# Properties predicted by machine learning (not calculations)

compound & symmetry & method & elastic stiffness constant C$_{13}$ [GPa] \\
\hline
Ba2NiIn3 & P-1 & ML-r2SCAN & 20 \\
Zr$_7$Si$_2$W$_2$C$_2$ & R$\bar{3}$c & ML-r2SCAN & 100 \\
Fe$_2$HfCa & P4/mmm & ML-r2SCAN & 36 \\
FeSr$_4$ & Cmce & ML-r2SCAN+rVV10 & 9 \\
La2Zn & P-31c & ML-r2SCAN & 22 \\
AlRh$_4$Zr$_2$Sc & R$\bar{3}$m & ML-r2SCAN & 127 \\
Zn$_4$W & I4/m & ML-r2SCAN & 109 \\
BaPt4In6 & P-6m2 & ML-r2SCAN & 78 \\
Ga$_2$Ru$_3$PdY$_2$ & P3m1 & ML-r2SCAN & 94 \\
Ga$_4$Ni$_3$Y & P4/mmm & ML-r2SCAN & 109 \\
Al$_2$SbAs & I$\bar{4}$2d & ML-r2SCAN+rVV10 & 50 \\
NiLa$_2$CaZr & P4/mmm & ML-r2SCAN & 28 \\
HfH$_7$CuN$_9$ & C2/c & ML-r2SCAN+rVV10 & 20 \\
AgCo$_{22}$Fe$_3$TiGe & P4mm & ML-r2SCAN & 153 \\
Zn$_8$IrLa$_3$ & R$\bar{3}$m & ML-r2SCAN & 58 \\
Nb$_6$LaS$_8$ & R$\bar{3}$ & ML-r2SCAN & 71 \\
MgTaSbF12 & P2221 & ML-r2SCAN+rVV10 & 16 \\
Tl$_2$NiSeS$_3$ & P$\bar{1}$ & ML-r2SCAN & 20 \\
Ga$_2$Cu$_2$PtPdSc$_2$ & Pm & ML-r2SCAN & 101 \\
TiMnSiO$_5$ & C2/c & ML-r2SCAN+U and HSE06 & 91 \\
La$_8$Te$_5$S$_3$ & P$\bar{4}$m2 & ML-r2SCAN+rVV10 & 45 \\
Ag$_2$PtCu & R3m & ML-r2SCAN & 98 \\
Cu$_4$Si$_3$Ni$_3$Ge$_7$Pd$_3$ & P$\bar{4}$m2 & ML-r2SCAN & 114 \\
NiBaF$_5$ & P2$_1$2$_1$2$_1$ & ML-r2SCAN+U+rVV10 & 36 \\
LiAl7O2N6 & P-62m & ML-r2SCAN & 79 \\
Pt$_3$Ga$_4$Al$_3$Tb$_3$La$_5$ & Cmmm & ML-r2SCAN & 54 \\
GdAg2Ge & Pnma, No. 62 & ML-r2SCAN & 63 \\
PtPdCa$_4$ & P4/mmm & ML-r2SCAN & 29 \\
Sc4C2As & R-3m & ML-r2SCAN & 44 \\
AuVNb$_6$ & I4/mmm & ML-r2SCAN & 140 \\
Y6In2Si & Cm & ML-r2SCAN & 34 \\
MoEuS$_4$ & I4$_1$/a & ML-r2SCAN & 30 \\